Within ML-r2SCAN meta-GGA, non-crystalline In₀.₆₁Zn₀.₂₉Si₀.₁O₁.₄₁ (remark: a learned potential made the glass) is found to have an ε(0) of 14.2.

non-crystalline silicon zirconium hafnium oxynitride (Zr/(Si+Zr+Hf) = 0.31, Hf/(Si+Zr+Hf) = 0.18, N/(N+O) = 0.25) was studied in ML-r²SCAN+rVV10 (remark: a learned potential made the glass), where its Young's modulus equals 121 GPa.

Au (111) [Fm3̄m]/CuGaSe₂ (101) [I4̄2d] was studied in ML-r²SCAN+rVV10 with HSE06 band edges (remark: this method failed a lab check), where its n-type SBH equals 0.68 eV.

Ag₅Ni₂In₁₂ (C2/m, #12) was studied in ML-HSE06 hybrid DFT, where its estimated bandgap equals 0.00 eV.

Within ML-r²SCAN+rVV10 with HSE06 band edges, SrWO₄ (001) [I4₁/a] on CdSe (110) [F4̄3m] is found to have a barrier height for holes going from the film to the substrate of -2.51 eV.

Ag₂NiZrO₄ (C2/c, #15) was studied in ML-HSE06, on the structure from r²SCAN+U, where its clamped-ion dielectric permittivity ε(∞) equals 4.98.

Within ML-HSE06 hybrid DFT, K₃NpNbCl₁₂ (I4/mmm, #139) is found to have a clamped-ion dielectric permittivity ε(∞) of 2.96.

Within ML-r²SCAN with HSE06 band edges, interstitial oxygen (Oᵢ) in La₂Si₂O₇ (P1̄, #2) (remark: further charges may be stable) is found to have a transition level ε(+/0) measured from the VBM of 1.24 eV.

Within ML-r²SCAN+rVV10, AlP (110) [F4̄3m] on CsF (100) [Fm3̄m], coincidence cell 2 (remark: this method failed a lab check) is found to have a work of separation W_sep of 0.40 J/m^2.

Ba2In2O5 (Ima2) was studied in ML-HSEsol, where its estimated bandgap equals 2.14 eV.

The (112) surface of K2LiVSi2 (P-4m2) was studied in ML-r2SCAN meta-GGA, where its work function Φ equals 2.39 eV.

Within ML-r²SCAN with HSE06's shift, non-crystalline Ta₀.₆₉Nb₀.₂₄Zr₀.₀₇O₂.₄₆ (remark: a learned potential made the glass; this method failed a lab check) is found to have an estimated Tauc band gap of 4.42 eV.

amorphous Ni oxynitride with 7% N was studied in ML-r²SCAN with HSE06's shift (remark: a learned potential made the glass; this method failed a lab check), where its estimated Tauc band gap equals 3.59 eV.

Within ML-r²SCAN+rVV10 with HSE06 band edges, R-3m GeSb2Te4(0001) on R-3m RbNdS2(10-14) (remark: 4f levels left out) is found to have a barrier height for holes going from the film to the substrate of 0.82 eV.

Within an ML model of a learned potential, non-crystalline Ge₀.₆₈Sr₀.₃₂O₁.₆₈ is found to have a mass per unit volume of 3.90 g/cc.

Ni₃Se₂ (112̄0) [R32]/CaF₂ (111) [Fm3̄m] was studied in ML-r²SCAN+rVV10 with HSE06 band edges (remark: this method failed a lab check), where its n-type SBH equals 3.49 eV.